{"compound": "Li12O6Se", "space_group": "R-3, No. 148", "method": "ML-r²SCAN", "cohesive energy with spin-orbit coupling [eV/atom]": 3.8}
{"compound": "CuHgSeBr", "space_group": "Pmma, No. 51", "method": "ML-r²SCAN+rVV10", "cohesive energy with spin-orbit coupling [eV/atom]": 2.6}
{"compound": "CsHg3F7", "space_group": "C2/m, No. 12", "method": "ML-r²SCAN+rVV10", "cohesive energy with spin-orbit coupling [eV/atom]": 2.7}
{"compound": "Rh2Zn2H", "space_group": "P4/m, No. 83", "method": "ML-r²SCAN", "cohesive energy with spin-orbit coupling [eV/atom]": 3.5}
{"compound": "Zr2Ni3TaSi4", "space_group": "P-4m2", "method": "ML-r²SCAN", "cohesive energy with spin-orbit coupling [eV/atom]": 5.9}
{"compound": "Mn3TaTe2Se2", "space_group": "R3, No. 146", "method": "ML-r²SCAN+rVV10", "cohesive energy with spin-orbit coupling [eV/atom]": 4.1}
{"compound": "La2Pu2SiPd14Pt3", "space_group": "Pmm2", "method": "ML-r²SCAN", "cohesive energy with spin-orbit coupling [eV/atom]": 4.9}
{"compound": "Y4InGa8CuAg6", "space_group": "R3, No. 146", "method": "ML-r²SCAN", "cohesive energy with spin-orbit coupling [eV/atom]": 3.5}
{"compound": "Cs2Rb3SnO6", "space_group": "C2/m, No. 12", "method": "ML-r²SCAN", "cohesive energy with spin-orbit coupling [eV/atom]": 3.3}
{"compound": "Sc2AlV2Zn4SnPd10", "space_group": "Pm", "method": "ML-r²SCAN", "cohesive energy with spin-orbit coupling [eV/atom]": 4.2}
{"compound": "Ca4Ti3Zn6Ir3O21", "space_group": "P1, No. 1", "method": "ML-r²SCAN", "cohesive energy with spin-orbit coupling [eV/atom]": 5.2}
{"compound": "Ca3NiAg", "space_group": "P21/m, No. 11", "method": "ML-r²SCAN", "cohesive energy with spin-orbit coupling [eV/atom]": 2.9}
{"compound": "Mg10Zr5Si6Bi3", "space_group": "I212121", "method": "ML-r²SCAN", "cohesive energy with spin-orbit coupling [eV/atom]": 3.6}
{"compound": "Pd13Bi3", "space_group": "Amm2", "method": "ML-r²SCAN", "cohesive energy with spin-orbit coupling [eV/atom]": 3.8}
{"compound": "Rb3NbTl4Br11", "space_group": "Ibam, No. 72", "method": "ML-r²SCAN+rVV10", "cohesive energy with spin-orbit coupling [eV/atom]": 2.9}
{"compound": "Nb2PtAu", "space_group": "Cmmm, No. 65", "method": "ML-r²SCAN", "cohesive energy with spin-orbit coupling [eV/atom]": 5.8}